Output of a DFT surrogate.

We ran ML-r²SCAN with HSE06's shift on La-doped TiO2 glass (13 cation % La) (remark: a learned potential made the glass; this method failed a lab check) and found that its predicted Tauc gap is 4.09 eV.
We ran ML-r²SCAN on BaSi2S5 [Fd-3m] (remark: without LO-TO splitting) and found that its highest zone-center phonon frequency is 622 cm-1.
When IrTe6I3 [R-3c] is calculated with ML-r²SCAN+U+rVV10, the hole mass is 0.79 m_e.
When La2H4S [R-3m] (at 300 K) is calculated with ML-r²SCAN, the isotopically pure lattice thermal conductivity is 12.0 W/(m K).
When GaSb/In0.8125Ga0.1875As0.375P0.625, (001) orientation, at the in-plane lattice constant of In0.875Al0.125As is calculated with ML-HSE06+SOC (remark: this method failed a lab check), the electron barrier from the first layer into the second is -0.66 eV.
We ran ML-r²SCAN on Ga and Zn on each other's sites in ZnGa2S4 [Fd-3m] (charge: 0) and found that its energy to exchange two nearby atoms is 0.47 eV.
We ran ML-r²SCAN on Cs2Mg2Ni4Mo2S2O17 [Pc] and found that its electronic permittivity is 3.34.
We ran ML-r²SCAN with HSE06 band edges on the Mg_As defect in trimagnesium diarsenate [P21/c] (remark: further charges may be stable) and found that its transition level above valence band (0/-1) is 2.98 eV.
When ordered GaTe0.75S0.25 [P63/mmc] is calculated with ML-r²SCAN+rVV10, the bulk modulus is 27.6 GPa.
We ran ML-r²SCAN with HSE06 band edges on the WSi2/Ge(110) contact (remark: this method failed a lab check) and found that its electron barrier is 0.57 eV.
When amorphous Ge46As38Se16 is calculated with ML-r²SCAN with HSE06's shift (remark: a learned potential made the glass; this method failed a lab check), the predicted Tauc gap is 0.51 eV.
We ran ML-r²SCAN with HSE06 band edges on the Vac_Rb defect in Rb3NdBeSb2O7 [P-1] (remark: further charges may be stable; 4f levels left out) and found that its transition level above valence band (+1/0) is 0.42 eV.